{"formula": "Pm-3m Ca3SnO(100) on R-3m GaGeTe(0001)", "xc": "ML-r2SCAN+rVV10", "remark": "this method failed a lab check", "work of separation [J/m²]": 0.58}
{"formula": "Sn3As4", "sg": "No. 121", "case": "In substituting for Sn", "xc": "ML-r2SCAN with HSE06 band edges", "remark": "further charges may be stable", "transition level above valence band (0/-1) [eV]": 0.01}